# Values estimated by a neural network for known or invented materials

When Tl2Ge2S3 [#15] is calculated with ML-r²SCAN+rVV10, the highest Γ-point LO phonon wavenumber is 364 cm-1.
We ran ML-r²SCAN+rVV10 on BaSF [#12] and found that its highest Γ-point LO phonon wavenumber is 453 cm-1.
When wolframite WNiO4 is calculated with ML-r²SCAN+U, the highest Γ-point LO phonon wavenumber is 905 cm-1.
When NpCs2Br6 [#225] is calculated with ML-r²SCAN+U, the highest Γ-point LO phonon wavenumber is 204 cm-1.
When TaY3Sr3Si2O14 [#150] is calculated with ML-r²SCAN, the highest Γ-point LO phonon wavenumber is 1023 cm-1.
We ran ML-r²SCAN+rVV10 on Sr3Te2S [#164] and found that its highest Γ-point LO phonon wavenumber is 236 cm-1.
We ran ML-r²SCAN on ZrMnSr2O6 [#225] and found that its highest Γ-point LO phonon wavenumber is 818 cm-1.
When V3Ca2BaK3O12 [#1] is calculated with ML-r²SCAN, the highest Γ-point LO phonon wavenumber is 942 cm-1.